Estimated by a model fitted to DFT

## tetragonal CuAl2(110)/hcp Lu(0001)
surrogate r2SCAN+rVV10 results
ideal work of separation (W_sep): 2.9 J/m2

## CsCl-type TbZn(100)/L12 Ni3Si(111)
surrogate r2SCAN+rVV10 results
ideal work of separation (W_sep): 3.6 J/m2

## Fd-3m LaMg2(110) on P6222 CrSi2(10-10)
surrogate r2SCAN+rVV10 results
remark: this method failed a lab check: work of separation
ideal work of separation (W_sep): 3.1 J/m2

## hexagonal Ti(0001)/tetragonal Ir3Si(110)
surrogate r2SCAN+rVV10 results
ideal work of separation (W_sep): 7 J/m2

## zircon-type CaCrO4(100)/orthorhombic Ag2GeS3(100)
surrogate r2SCAN+rVV10 results
ideal work of separation (W_sep): 0.3 J/m2

## I41/amd Mg2NF(001) on Fm-3m BaF2(110)
surrogate r2SCAN+rVV10 results
ideal work of separation (W_sep): 0.7 J/m2

## P31c Si3N4(10-10) on R-3c LaAlO3(10-14)
surrogate r2SCAN+rVV10 results
ideal work of separation (W_sep): 3.4 J/m2

## L12 VIr3(110)/orthorhombic CrB(010)
surrogate r2SCAN+rVV10 results
ideal work of separation (W_sep): 5.1 J/m2

## Ca(001) on top of Zr-terminated CaZrO3(010) (orthorhombic perovskite type)
surrogate r2SCAN+rVV10 results
remark: this method failed a lab check: a work of adhesion's change between two substrates
separation work: 1.2 J/m2

## pyrite-type PdAs2(111)/orthorhombic TiGe2(001)
surrogate r2SCAN+rVV10 results
ideal work of separation (W_sep): 2.4 J/m2

## delafossite CuCrO2(1-102)/cubic BaF2(110)
surrogate r2SCAN+rVV10 results
ideal work of separation (W_sep): 0.8 J/m2

## tetragonal Bi2O2Se(101)/rhombohedral CuRhO2(01-12)
surrogate r2SCAN+rVV10 results
ideal work of separation (W_sep): 1 J/m2

## hexagonal MnSb(10-10)/rock-salt ThSe(100)
surrogate r2SCAN+rVV10 results
ideal work of separation (W_sep): 1.4 J/m2

## cubic LaS(100)/pyrite-type PdAs2(110)
surrogate r2SCAN+rVV10 results
ideal work of separation (W_sep): 1.7 J/m2

## Pb(001) on HfN(001) (rock salt structure)
surrogate r2SCAN+rVV10 results
remark: this method has passed no lab check, and failed one on pairs that react
separation work: 1.4 J/m2

## Ba(110) on top of HfO2(001) (baddeleyite structure)
surrogate r2SCAN+rVV10 results
remark: this method failed a lab check: a work of adhesion's change between two substrates
separation work: 1.3 J/m2